Machine-learning estimates, not calculations

formula  space group  case  method  remark  result
cubic diamond (carbon)  -  Be in an interstitial position next to substitutional Ga  estimated hybrid DFT (HSE06)  shallow levels aren't counted  transition level above valence band (0/-1) 4.72 eV
alpha-quartz silicon(IV) oxide  -  Fe atom occupying a Si lattice site next to a B atom occupying a Si lattice site  surrogate hybrid DFT (HSE06)  -  binding energy (positive if they attract) (between neutral defects) 1.06 eV
zinc-blende SiGe  F-43m  interstitial C next to interstitial F, an ordered alloy  ML-hybrid DFT (HSE06)  -  binding energy (positive if they attract) (between neutral defects) 1.39 eV
hafnium(IV) silicate (HfSiO₄)  I4₁/amd, tetragonal  Sc atom occupying a Hf lattice site next to a C atom occupying a Si lattice site  estimated hybrid DFT (HSE06)  shallow levels aren't counted  transition level below conduction band (-1/-3) 1.12 eV